KAu8Bi3 (R3m, rhombohedral) by ML-DFT-r2SCAN -> interband part of Im ε(ω) at a photon energy of 2 eV 25.5
Sc3Mn4Ti (P4/mmm, tetragonal) by ML-DFT-r2SCAN -> interband part of Im ε(ω) at a photon energy of 2 eV 11.6
FrMo3Se3 (P63/m) by ML-DFT-r2SCAN -> interband part of Im ε(ω) at a photon energy of 2 eV 3.28
SrBiPtO6 (P312, trigonal) by ML-DFT-r2SCAN -> interband part of Im ε(ω) at a photon energy of 2 eV 1.19